* glassy germanium-silicon-antimony-selenium (7 at.% Ge, 9 at.% Si, 18 at.% Sb and 66 at.% Se): ML-r2SCAN+D3 (remark: a learned potential made the glass) ΔE_f -0.24 eV atom⁻¹
* glassy Y-Si-Al-O (cation ratio Y:Si:Al = 40:34:26): ML-DFT (r2SCAN) (remark: a learned potential made the glass) ΔE_f -3.34 eV atom⁻¹
* amorphous La56Si44 oxynitride with 7% N: ML-DFT (r2SCAN) (remark: a learned potential made the glass) ΔE_f -3.28 eV atom⁻¹
* glassy La-Si-Ta-Al-O (cation ratio La:Si:Ta:Al = 37:31:18:14): ML-DFT (r2SCAN) (remark: a learned potential made the glass) ΔE_f -3.30 eV atom⁻¹